Surrogate-model predictions

Crystal	Symmetry	System	Theory	Result
wurtzite BeO	-	interstitial Au in the -1 charge state	surrogate r2SCAN	kinetic barrier to long-range diffusion 0.78 eV
YF3	Pnma	vacancy-mediated S_F (V_F partner), q = 0, orthorhombic	ML-predicted r2SCAN	migration barrier 1.09 eV
rutile TiO2	-	Co in interstitial configuration with charge +2	ML-HSE06	hopping barrier for long-range diffusion 1.17 eV
quartz-type GeO2	-	Bi on interstitial sites with charge +1	ML-r2SCAN	migration barrier 0.89 eV
cubic BN	-	Cd_i^0	ML-predicted r2SCAN	diffusion barrier 1.29 eV
β-Ga2O3	-	0 state of Co in interstitial configuration	ML-r2SCAN	migration barrier 0.06 eV
Si3N4	P63/m	P migration by the interstitial mechanism, β-phase, charge +3	estimated r2SCAN	migration barrier 0.85 eV
SiO2	P3221	Ge_int [-2], α-quartz	ML-HSE06	migration energy 0.98 eV
zinc-blende ZnS	-	As_S–V_S complex in the -1 charge state	ML-estimated r2SCAN	migration enthalpy 2.69 eV
litharge-type SnO	-	interstitial In atom in the +3 charge state	ML-r2SCAN	migration enthalpy 0.79 eV
SiC	F-43m	migration of interstitial hafnium, 3C, charge 0	ML-predicted r2SCAN	activation energy for migration 1.6 eV
zinc-blende GaAs	-	diffusing Si interstitials [+1]	surrogate r2SCAN	migration barrier 0.89 eV
rock-salt ZrN	-	Ca_Zr-V_Zr pair	estimated r2SCAN	kinetic barrier to long-range diffusion 3.9 eV
Y2O3	Ia-3	Ni in interstitial configuration in charge state +1, bixbyite	ML-predicted r2SCAN	diffusion barrier 0.87 eV
ZrO2	P42/nmc	Pt atom at an interstitial site with charge 0, tetragonal	surrogate r2SCAN	kinetic barrier to long-range diffusion 1.52 eV
ZnTe	-	+3 state of In on interstitial sites, zinc-blende	surrogate r2SCAN	diffusion barrier 1.21 eV
NiSi	Pnma	Sb_Si with a neighbouring V_Si, orthorhombic	ML-predicted r2SCAN	activation energy for migration 1.87 eV
TiC	Fm-3m	P hopping via vacancies, rock-salt, on C's site, paired with a vacancy of C	surrogate r2SCAN	long-range migration barrier 4.28 eV
bixbyite In2O3	-	C_i with charge +2	ML-estimated r2SCAN	kinetic barrier to long-range diffusion 1.58 eV
HfO2	-	+1 state of the interstitial Cr atom, polar orthorhombic	estimated r2SCAN	migration barrier 2.65 eV
HfZrO4	Pc	interstitial Cr atoms in charge state +3, ordered ferroelectric	estimated HSE06	migration enthalpy 2.69 eV
C	-	Br(C) diffusing via V(C) carrying total charge -1, diamond-cubic	surrogate HSE06	rate-limiting migration barrier 9.12 eV
zinc-blende ZnSe	-	Mn_i in charge state +1	surrogate r2SCAN	diffusion barrier 0.65 eV
Al2O3	-	Ag_int^0, θ-phase	surrogate r2SCAN	migration barrier 0.19 eV